Estimated by a model fitted to DFT

When a Ti2Se(100) [Pnnm]/CaWO4(101) [I41/a] stack is calculated with estimated r²SCAN+rVV10 (remark: this method failed a lab check: work of separation), the work of separation is 0.98 J m-2. We ran estimated r²SCAN+rVV10 on a HfSi(110) [Pnma]/BaPd(111) [Cmcm] stack and found that its work of separation is 1.86 J m-2. When a Si(100) [Fd-3m]/BiOF(001) [P4/nmm] stack is calculated with estimated r²SCAN+rVV10, the work of separation is 0.99 J m-2. We ran estimated r²SCAN+rVV10 on a Pd3B(110) [Pnma]/Ca2Sn(100) [Pnma] stack (remark: this method failed a lab check: work of separation) and found that its work of separation is 2.27 J m-2. We ran estimated r²SCAN+rVV10 on I4/mmm Pt2Si(112) on Pm-3m ThRh3(110) and found that its work of separation is 4.34 J m-2. We ran estimated r²SCAN+rVV10 on R-3m Bi(0001) on Pm-3m NbIr3(110) and found that its work of separation is 2.97 J m-2. When a Pt3Te4(0001) [R-3m]/TiAl(101) [P4/mmm] stack is calculated with estimated r²SCAN+rVV10, the work of separation is 1.5 J m-2. When R-3m PdCoO2(0001) on I4/mmm Ba2PbO4(110) is calculated with estimated r²SCAN+rVV10 (remark: this method failed a lab check: work of separation), the work of separation is 2.43 J m-2.